# ML estimates for known or invented materials (not simulated directly)

With ML-DFT (r2SCAN), we obtain for CNO2 (P42/ncm) an electronic permittivity by r2SCAN of 2.66. With ML-hybrid DFT (HSE06), we obtain for Nb6Ge3P4C2O35 (No. 2) an electronic permittivity of 3.37. With ML-hybrid DFT (HSE06), we obtain for the thallium gold chloride TlAuCl2 (No. 166) an electronic permittivity of 3.64. Calculations on the rubidium sodium tungsten oxide RbNa3WO5 (No. 12) with ML-HSE06, on the structure from r2SCAN yield an electronic permittivity in HSE06 of 2.73. Calculations on Rb2CaZn2P2Cl10 (No. 2) with ML-DFT (r2SCAN) yield an electronic permittivity by r2SCAN of 2.77. With ML-DFT (r2SCAN), we obtain for K3Tl7O9Se3 (No. 173) an electronic permittivity by r2SCAN of 5.20. With ML-hybrid DFT (HSE06), we obtain for potassium beta-ferrite (KFe11O17) an electronic permittivity of 4.99. Calculations on C4N5S3 (No. 2) with ML-hybrid DFT (HSE06) yield an electronic permittivity of 4.44. With ML-DFT (r2SCAN), we obtain for RaHfN2 (R3m) an electronic permittivity by r2SCAN of 8.7. With ML-HSEsol, we obtain for SrBi2Nb2O9 (I4/mmm) an electronic permittivity of 5.51. With ML-r2SCAN+U and HSE06, we obtain for SV3O8 (No. 8) an electronic permittivity of 4.84. With ML-DFT (r2SCAN), we obtain for the barium platinum phosphide BaPt4P6 (No. 15) an electronic permittivity of 16.8. Calculations on Zn2TeSe (No. 115) with ML-HSEsol yield an electronic permittivity of 6.80. With ML-hybrid DFT (HSE06), we obtain for the potassium lithium lanthanum oxide KLiLa2O4 (No. 160) an electronic permittivity of 3.38. Calculations on TiGeC4O12 (No. 2) with ML-HSE06, on the structure from r2SCANh yield an electronic permittivity in HSE06 of 3.01. Calculations on Li2CdSiSe4 (No. 121) with ML-r2SCANh yield an electronic permittivity of 4.97. With ML-DFT (r2SCAN), we obtain for the barium strontium titanium nitride BaSrTi2N4 (No. 99) an electronic permittivity by r2SCAN of 7.48. With ML-hybrid DFT (HSE06), we obtain for Mg2ZnTe3 (Pnnm) an electronic permittivity of 5.59. With ML-DFT (r2SCAN), we obtain for Sr2SeS (No. 160) an electronic permittivity by r2SCAN of 4.43. With ML-r2SCAN+U and HSE06, we obtain for the barium gallium hafnium oxide Ba3Ga2HfO8 (No. 164) an electronic permittivity of 3.64. Calculations on Rb2CaTaO3F3 (No. 160) with ML-DFT (r2SCAN) yield an electronic permittivity by r2SCAN of 2.78. With ML-hybrid DFT (HSE06), we obtain for BaCoB2O5 (No. 14) an electronic permittivity of 3.01. With ML-DFT (r2SCAN), we obtain for SrMo2O7 (P21) an electronic permittivity of 2.88. Calculations on C10H10O6 (No. 2) with ML-DFT (r2SCAN) yield an electronic permittivity by r2SCAN of 2.84.